Surrogate-model predictions

AlB2-type ThNi<sub>2</sub> (10-10) on top of hexagonal NbB<sub>2</sub> (10-11) by surrogate r2SCAN+rVV10 → work per unit area to separate the interface into two free surfaces 4.28 J/m^2